| Crystal | Theory | Remark | Result |
|---|---|---|---|
| Ge/In₀.₅Al₀.₅As₀.₅₆₂₅P₀.₄₃₇₅ heterojunction, pseudomorphic on GaP₀.₈₁₂₅Sb₀.₁₈₇₅(110) | ML-HSE06+SOC | this method failed a lab check | band offset VBM(Ge) − VBM(In₀.₅Al₀.₅As₀.₅₆₂₅P₀.₄₃₇₅) 0.9 eV |
| SiGe (Ge content 15.625%)/SiGe (Ge content 31.25%) heterojunction, pseudomorphic on Si₀.₂₅Ge₀.₇₅(001) | ML-HSE06+SOC | this method failed a lab check | band offset VBM(Si₀.₈₄₃₇₅Ge₀.₁₅₆₂₅) − VBM(Si₀.₆₈₇₅Ge₀.₃₁₂₅) -0.1 eV |
| AlAsP (P content 93.75%)/AlGaAs (Al content 12.5%) heterojunction, pseudomorphic on GaAs(001) | ML-HSE06+SOC | this method failed a lab check | band offset VBM(AlAs₀.₀₆₂₅P₀.₉₃₇₅) − VBM(Al₀.₁₂₅Ga₀.₈₇₅As) -0.8 eV |
| GaN/Al0.125Ga0.875P on AlN(0001) | ML-HSE06+SOC | this method failed a lab check | band offset VBM(GaN) − VBM(Al₀.₁₂₅Ga₀.₈₇₅P) -0.4 eV |
| AlGaSb (Al content 25%)/InGaP (In content 12.5%) heterojunction, pseudomorphic on AlP₀.₁₈₇₅Sb₀.₈₁₂₅(110) | ML-HSE06+SOC | this method failed a lab check | band offset VBM(Al₀.₂₅Ga₀.₇₅Sb) − VBM(In₀.₁₂₅Ga₀.₈₇₅P) 0.6 eV |
| In0.5Al0.5As0.9375Sb0.0625/InAs0.875P0.125 on AlAs0.125Sb0.875(001) | ML-HSE06+SOC | this method failed a lab check | band offset VBM(In₀.₅Al₀.₅As₀.₉₃₇₅Sb₀.₀₆₂₅) − VBM(InAs₀.₈₇₅P₀.₁₂₅) 0.0 eV |
| In₀.₆₈₇₅Ga₀.₃₁₂₅As₀.₈₁₂₅P₀.₁₈₇₅/In₀.₂₅Al₀.₇₅As₀.₂₅P₀.₇₅ heterojunction, pseudomorphic on GaAs(110) | ML-HSE06+SOC | this method failed a lab check | band offset VBM(In₀.₆₈₇₅Ga₀.₃₁₂₅As₀.₈₁₂₅P₀.₁₈₇₅) − VBM(In₀.₂₅Al₀.₇₅As₀.₂₅P₀.₇₅) 0.9 eV |
| InAs/In₀.₁₂₅Al₀.₇₅Ga₀.₁₂₅As₀.₀₆₂₅P₀.₀₆₂₅Sb₀.₈₇₅ heterojunction, pseudomorphic on GaSb(001) | ML-HSE06+SOC | this method failed a lab check | band offset VBM(InAs) − VBM(In₀.₁₂₅Al₀.₇₅Ga₀.₁₂₅As₀.₀₆₂₅P₀.₀₆₂₅Sb₀.₈₇₅) -0.2 eV |